Neural-network predictions for materials that may not exist (not simulated directly)

ML-r2SCAN+rVV10 run on CsF(100) (Fm-3m) on top of Li3Sb(110) (Fm-3m), lattice match 3 (remark: this method failed a lab check) finished: work of separation W_sep = 0.53 J m-2
an ML model of a learned potential run on amorphous Si92Sr8 oxynitride with 18% N finished: ρ = 2.58 g/cm³
ML-r²SCAN run on cubic LiSm3Zn6 in Pm-3m, #221 finished: Drude plasma frequency = 3.23 eV
ML-r²SCAN run on monoclinic K4InP2ClO12 (001) surface in P21/m, #11, from the bulk band edges finished: ionization potential (IP) = 5.93 eV
ML-r2SCAN with HSE06 band edges run on monoclinic CaAgInS3 in P21/m, #11, Zr dopant on an In site (ZrIn), in the growth that favours it most (remark: further charges may be stable) finished: defect formation enthalpy with the Fermi energy at midgap = 0.77 eV
ML-r²SCAN run on Sc5Sn3 on Ge(110) finished: areal energy density of the interface = -0.58 J m-2
ML-r²SCAN run on monoclinic YGe3N5 in Cm, #8 finished: incompressibility = 137 GPa
ML-HSE06 run on tetragonal Cd4BeSe5 in I-4, #82 finished: ion-clamped dielectric constant = 6.03
ML-r²SCAN run on orthorhombic La3SrN in Pnma, #62, neutral N vacancy defect (VN), N-rich finished: ΔE_f = 3.43 eV
ML-r2SCAN+rVV10 with HSE06 band edges run on Y2SiO5(10-1) (C2/c) covered by Nb2Se3(10-1) (P21/m) (remark: this method failed a lab check) finished: Schottky barrier Φ_n = 2.99 eV
ML-r2SCAN+rVV10 run on LaIn3O6 in P21/m finished: average electron effective mass = 0.30 m_0
an ML model of a learned potential run on melt-quenched amorphous Bi5S24Se47Si24 finished: ρ = 2.97 g/cm³
ML-r2SCAN+rVV10 run on monoclinic O6Te2F12 (11-2) surface in P21/c, #14 finished: surface energy σ = 0.15 J m-2
ML-r2SCAN with HSE06's shift run on melt-quenched amorphous Al2O3-CaO-HfO2 (32.5 mol% Al2O3 and 31.8 mol% HfO2, balance CaO) (remark: a learned potential made the glass; this method failed a lab check) finished: predicted optical band gap (Tauc) = 5.78 eV
ML-r²SCAN run on orthorhombic GaSnO(LaO3) in Pnma, #62, at 300 K finished: lattice contribution to thermal conductivity in the isotopically pure limit = 3.6 W/m-K
ML-r2SCAN+U run on monoclinic Sr2CoWO6 in C2/m, #12 finished: predicted VBM–CBM gap = 2.62 eV